# Values estimated by a neural network for possibly hypothetical materials (not calculations)

[ML-r2SCAN] ordered Zr0.75Ti0.25O2 (#121): hole effective mass mh* = 2.3 m_0
[ML-r2SCAN] Al5Sb2PSe3 (#29): hole effective mass mh* = 0.8 m_0
[ML-r2SCAN] Y2ZnAu (P4mm): Drude plasma energy ħΩ_p = 3.7 eV
[ML-r2SCAN+rVV10 with HSE06 band edges] orthorhombic Cu3Sn(100)/hexagonal PrBr3(10-10) interface (remark: this method failed a lab check; 4f levels left out): Schottky barrier Φn = 1.2 eV
[ML-r2SCAN] InCaBr3 (#161): bulk modulus K = 17 GPa
[ML-r2SCAN with HSE06 band edges] film of LaZn on Ge(111) (remark: this method failed a lab check): Schottky barrier Φn = 0.4 eV
[ML-r2SCAN+rVV10 with HSE06 band edges] A15 Nb3Te(110)/tetragonal AlInAs2(100) [zincblende (110)] interface (remark: this method failed a lab check): Schottky barrier Φn = 0.6 eV
[ML-r2SCAN] Mg2PtSi (#194), Mg_Si + Si_Mg antisite pair, charge: 0: antisite pair formation energy (nearby sites) = 1.3 eV
[ML-r2SCAN] film of V3Si on c-BN(001): interface energy = 3.4 J/m²
[ML-r2SCAN] CaLaPt2Ga2 (#164), (20-21) face: surface energy γ = 1.0 J/m²
[ML-HSEsol] Ag16In8Al7GaSe32 (#82): estimated energy gap = 1.5 eV
[ML-PBEsol] VCuAs2O7 (#31): shear modulus G = 28 GPa
[ML-r2SCAN] Si0.66Y0.27Ta0.07O1.9 glass (remark: a learned potential made the glass): per-atom formation energy = -3.1 eV/atom
[ML-r2SCAN] ZnGeC (P-3m1): Drude plasma energy ħΩ_p = 4.9 eV
[ML-r2SCAN] GeNb2O7 (#62): electron effective mass m* = 1.0 m_0
[ML-r2SCAN] Rb4As2S5 (Cm): ion-clamped dielectric constant (r²SCAN) = 3.6
[ML-r2SCAN] Mg4NiPt5 (P4/mmm): estimated energy gap = 0.0 eV
[ML-r2SCAN, without spin-orbit coupling, averaged at 300 K] BeAl3Si4N9 (#59): mean hole effective mass mh* = 1.5 m_0
[ML-RPBE] Ba3Ga2Ge4 (P-62m), (10-11) surface: RPBE-calculated adsorption energy E_ads for NH2 = -0.4 eV
[ML-r2SCAN] Pd (#194), isolated Si impurity: E_sol relative to the pure solute element = -1.9 eV
[ML-r2SCAN] Y6UTl2Ag2Ge3S18 (#183): electron effective mass m* = 9 m_0
[ML-r2SCAN+rVV10] RbLi2SbO4 (#121): hole effective mass mh* = 4 m_0
[ML-r2SCAN] film of Pt2Ge on β-Ga2O3(001): interface energy = 1.4 J/m²
[ML-r2SCAN with HSE06 band edges] film of Rh2P on AlGaN2(10-10) (remark: this method failed a lab check): Schottky barrier Φn = 1.9 eV
[ML-r2SCAN+rVV10] 1L h-BN/NbSe2 interface: unrelaxed work of separation W_sep = 0.3 J/m²
[ML-r2SCAN with HSE06 band edges] ordered Mg0.5Zn0.5O (#156), point defect Co_{Mg} (remark: further charges may be stable): (0/1-) defect level above the top of the valence band = 4.1 eV
[ML-r2SCAN+rVV10 with HSE06 band edges] P-3m1 TiSe2(0001) on R-3 MgPdF6(01-12) (remark: this method failed a lab check): Schottky barrier Φn = 0.6 eV
[ML-r2SCAN+U] Al4NiRu3O12 (#2): bulk modulus K = 239 GPa
[ML-r2SCAN+rVV10] In2PdMoSe6 (R-3m): estimated energy gap = 0.0 eV
[ML-r2SCAN with HSE06 band edges] Ti3O3N2 (Cm), Gd on Ti's site (remark: further charges may be stable; 4f levels left out): (0/1-) defect level above the top of the valence band = 0.5 eV
[ML-r2SCAN+rVV10] double-layer SnSeS (remark: this method failed a lab check): work of separation W_sep = 0.25 J/m²
[ML-r2SCAN+U] MnF4 (#14): hole effective mass mh* = 22 m_0